Estimates, from a fitted model

# ML-estimated highest optical phonon frequency [wavenumbers]; ML-estimated tensile modulus [GPa]; ML-estimated modulus of compression [GPa]
HfS$_{0.56}$Se$_{1.44}$ is 290 61 37
FeMgP$_{2}$O$_{7}$ is 1200 130 90
Cu$_{7}$LaO$_{12}$ is 620 200 180
Cu$_{2}$Sr$_{3}$S$_{4}$Cl$_{2}$ is 340 64 50
Tb3Gd3Sb2O12 is 680 130 120
Hf$_{0.83}$Pd$_{0.2}$Ge$_{0.8}$Te$_{4}$ is 230 44 31
ReB$_{6}$ (Pm$\bar{3}$m) is 1000 514 270
Sr$_{2}$Ga$_{0.0282}$Ni$_{0.5}$Fe$_{0.4418}$Te$_{0.94}$O$_{6}$ is 760 150 140
Bi$_{1.54}$Sc$_{0.46}$Te$_{3}$ is 170 50 38
Sm$_{2}$Zr$_{1.8}$Ir$_{0.2}$O$_{7}$ is 770 210 170
BaCr$_{0.02}$Re$_{0.98}$H$_{9}$ (P6$_{3}$/mmc) is 2000 39 24
Cu$_{2}$CdCr$_{6}$GeS$_{13}$ is 420 100 90
CaSc2Se4 is 280 77 65
ordered K$_{0.5}$Li$_{0.5}$C is 2100 27 22
LaBa3 is 97 17 11
Pr$_{2}$Nb$_{2}$O$_{7}$F$_{2}$ is 860 130 120
Lu$_{0.9}$Er$_{0.1}$H$_{1.96}$N$_{0.02}$ (Fm$\bar{3}$m) is 1300 140 90
NiO$_{3}$ is 880 150 80
ErYbSi is 260 100 64
Sn$_{2}$CsAs$_{2}$ is 220 41 29
TiDyO is 420 160 120
TbNi0.0576Pd0.6624Bi2.14 is 170 69 76
Ga$_{2}$Mn$_{2}$Se$_{5}$ is 300 51 43
FeTaP is 430 360 240